Learned estimates of DFT results for real and hypothetical materials (not simulated directly)

HfGeSe₄ (P2₁/c) was studied in ML-r2SCAN and r2SCAN+rVV10, where its static dielectric constant equals 13.4.

Within ML-r2SCAN, without spin-orbit coupling, over all directions, Ca₄ZrSiO₈ (I4/mcm) is found to have an electron effective mass of 1.10 m_e.